Compound & Space group & Case & Theory & Remark & Result \\
\hline
lead orthoarsenate (Pb3(AsO4)2) & P21/c, #14 & (10-1) facet & ML-DFT (r2SCAN) & - & ionization potential 6.16 eV \\
In7OsAs8S32 & C2, #5 & - & ML-DFT (r2SCAN) & - & ion-clamped dielectric constant (r²SCAN) 6.04 \\
BaLuCuS3 & Cmcm, #63 & neutral vacant Cu site, Cu-rich limit & ML-DFT (r2SCAN) & - & defect formation energy 0.93 eV \\
Rb4NpO5 & I4, #79 & - & ML-r²SCANh & - & low-frequency dielectric constant 9.3 \\
Ag with Li in solid solution (800 K) & - & - & ML-DFT (r2SCAN) & - & Gibbs free energy of grain boundary segregation -0.09 eV \\
(11-20)-oriented B2TeF6 surface & P31, #144 & - & ML-r²SCAN+rVV10 & - & surface energy σ 0.12 J m⁻² \\
(20-1)-oriented Y3Ga4V6 surface & P21/m, #11 & - & ML-DFT (r2SCAN) & - & surface energy σ 1.55 J m⁻² \\
(10-10)-oriented LaPd5Zn2 surface & P6322, #182 & - & ML-DFT (r2SCAN) & - & surface energy σ 1.34 J m⁻² \\
cubic La2O3(110)/ZnPbF6(01-12) [R-3] & - & - & ML-r²SCAN+rVV10 with HSE06 band edges & - & valence band lineup (La2O3 measured from ZnPbF6) 3.38 eV \\
BeAu2SnTe3S & P31m, #157 & - & ML-r²SCAN+rVV10 & - & formation energy from the elements -0.15 eV atom⁻¹ \\
glassy AlOxNy (O:N = 83:17) & - & - & ML-DFT (r2SCAN) & a learned potential made the glass & ε_s 8.9 \\
junction between β-AlIn0.25Ga0.75O3 and β-AlIn0.5Ga0.5O3, pseudomorphic on β-Ga2O3(001) & - & - & an ML model of a dielectric-dependent hybrid with spin–orbit coupling & this method failed a lab check & conduction band lineup (β-AlIn0.5Ga0.5O3 measured from β-AlIn0.25Ga0.75O3) -0.40 eV \\
(111)-oriented BaCaMg2Rh surface & P4/mmm, #123 & - & ML-DFT (r2SCAN) & - & surface energy σ 0.67 J m⁻² \\
Cr6WO12 & R-3 & Cr on W's site & ML-r²SCAN with HSE06 band edges & further charges may be stable & transition level ε(1+/0) measured from the VBM 0.92 eV \\
ordered CuInTe1.5S0.5 & C2, #5 & Mg atom occupying a Cu lattice site, defect formation energy minimized over growth conditions & ML-r²SCAN+rVV10 with HSE06 band edges & further charges may be stable & formation energy ΔE_f with the Fermi level at the center of the bandgap 0.85 eV \\
CsGaAl2Cl8 & R-3, #148 & - & ML-r²SCAN+rVV10 & - & effective hole mass 6.2 m_e \\
Cs2FeSe2 & Ibam, #72 & - & ML-r²SCAN+rVV10 & - & effective hole mass 13.5 m_e \\
(001)-oriented ScZrSb surface & P4/nmm, #129 & - & an ML model of the study of adsorption in HSE06+D4 (starting from r²SCAN's structures) & - & HSE06+D4 adsorption energy of hydrogen -0.11 eV \\
glassy As4Ge12Se70Te14 & - & - & ML-DFT (r2SCAN) & a learned potential made the glass & ε_s 11.3 \\
amorphous Al58Y23W13Si6 oxide & - & - & ML-r²SCAN with HSE06's shift & a learned potential made the glass; this method failed a lab check & predicted Tauc gap 4.52 eV \\
junction between Zn0.4375Cd0.5625Se and GaAs0.625Sb0.375, pseudomorphic on AlAs0.375P0.625(001) & - & - & ML-HSE06 with spin–orbit coupling & this method failed a lab check & valence band lineup (Zn0.4375Cd0.5625Se measured from GaAs0.625Sb0.375) -1.30 eV \\
ScSeS & Pnma & (001) surface & ML-DFT (r2SCAN) & - & surface energy σ 0.31 J m⁻² \\
Ba(110) deposited on Ta2O5(100) & - & - & ML-r²SCAN+rVV10 & this method failed a lab check & work of interfacial separation per unit area 1.60 J m⁻² \\
Cu2InVS4 & Ama2, #40 & Al interstitial & an ML model of the study of a defect (r²SCAN+rVV10, against HSE06's band edges) & further charges may be stable & E_form (mid-gap Fermi level, growth conditions favoring the defect) 2.36 eV \\